Estimated by a model fitted to DFT

| Crystal | Theory | Remark | Work of separation [J/m²] |
|---|---|---|---|
| CsCl-type TmTl(110)/hexagonal SrAg5(11-21) junction | surrogate r2SCAN+rVV10 | - | 1.8 |
| Pnma Na2S5(110) on Fm-3m ThO2(110) | surrogate r2SCAN+rVV10 | - | 0.6 |
| α-MoGe2(001)/α-ThSiO4(100) junction | surrogate r2SCAN+rVV10 | this method failed a lab check: work of separation | 1.5 |
| orthorhombic W2C(101)/cubic Mo3Ga(111) junction | surrogate r2SCAN+rVV10 | - | 5.3 |
| orthorhombic HfTe5(010)/hexagonal CaAgP(10-10) junction | surrogate r2SCAN+rVV10 | this method failed a lab check: work of separation | 0.8 |
| orthorhombic LaYO3(110)/rhombohedral B6P(01-12) junction | surrogate r2SCAN+rVV10 | - | 1.9 |
| fcc Pd(110)/tetragonal SnO2(110) junction | surrogate r2SCAN+rVV10 | this method failed a lab check: work of separation | 1.6 |
| orthorhombic Nb5B6(010)/TaN(10-10) (P-6m2) junction | surrogate r2SCAN+rVV10 | - | 3.8 |